Machine-learning estimates, not calculations

formula, theory, remark, interfacial work of separation [J/m2]
Pm-3m AuZn(100) on Pm-3m MgAu(111), ML-r2SCAN+rVV10, -, 2.29
Fd-3m SrPd2(111) on Fm-3m Pb(110), ML-r2SCAN+rVV10, -, 1.9
hexagonal tungsten mononitride (0001)/hexagonal carbon (0001) interface, ML-r2SCAN+rVV10, -, 1.01
orthorhombic chrome carbide (101)/hexagonal tungsten diselenide (0001) interface, ML-r2SCAN+rVV10, this method failed a lab check: work of separation, 0.92
Im-3m Ta(110) on Fm-3m PbSe(100), ML-r2SCAN+rVV10, this method failed a lab check: work of separation, 2.6
hexagonal magnesium telluride (11-20)/orthorhombic Ag2BaSnS4 (100) interface, ML-r2SCAN+rVV10, -, 0.69
fcc platinum (111)/tetragonal silver gallium selenide (110) interface, ML-r2SCAN+rVV10, this method failed a lab check: work of separation, 1.72
cubic V3Sb (110)/spinel zinc thioaluminate (100) interface, ML-r2SCAN+rVV10, this method failed a lab check: work of separation, 3.27
tetragonal Nb5Te4 (110)/trigonal tin disulfide (0001) interface, ML-r2SCAN+rVV10, this method failed a lab check: work of separation, 0.37
L12 VIr3 (110)/fcc copper (111) interface, ML-r2SCAN+rVV10, -, 3.95
hexagonal Nb2AlC (0001)/hexagonal thulium (10-11) interface, ML-r2SCAN+rVV10, -, 3.45